ML estimates:

ML-r²SCAN run on intermetallic SrLa₂Zn₂ [P4/mbm] finished: formation energy = -0.2 eV atom⁻¹
ML-r²SCAN+U run on BaMn2(PO4)2 [R-3] finished: formation energy = -2.7 eV atom⁻¹
ML-r²SCAN run on TiCdAg₂Te₂Se₂ [C2] finished: formation energy = -0.5 eV atom⁻¹
ML-r²SCAN run on intermetallic Mn₃Ru₄Ga [R-3m] finished: formation energy = -0.2 eV atom⁻¹